# A fitted model's guesses for known or invented materials (not first-principles results)

Compound  Symmetry  System  Theory  Remark  Result
SrScBe5ZnBO10  P-4  -  ML-r2SCAN meta-GGA  -  ion-clamped dielectric constant (r²SCAN) 3.43
P63/mmc MnAs(10-10) on P4/nmm CaHCl(001)  -  -  ML-r2SCAN+rVV10 with HSE06 band edges  this method failed a lab check  Schottky barrier to the conduction band 2.72 eV
AuTl3Ge2O8  P-3m1  -  ML-r2SCAN meta-GGA  -  effective mass of holes 2.82 m0
Sr2Bi2O2S3  C2/m  (010) surface, from the bulk band edges  ML-HSE06 hybrid DFT  -  VBM depth below vacuum 4.93 eV
aluminum vanadium oxide (AlV3O9)  C2/c  -  ML-GW (G0W0 from r2SCAN)  -  estimated energy band gap 4.55 eV
GaSb(111)A [F-43m]/Ge4As2Te7(0001) [R-3m] heterostructure  -  -  ML-r2SCAN+rVV10 with HSE06 band edges  -  valence band offset Ev(GaSb) − Ev(Ge4As2Te7) 0.24 eV
nordenskiöldine (CaSn(BO3)2)  -  -  ML-r2SCANh  without LO-TO splitting  top zone-centre optical mode 1256 1/cm
gadolinium lutetium oxide (GdLuO3)  C2/c  -  ML-r2SCAN and HSE06  -  ion-clamped dielectric constant 3.76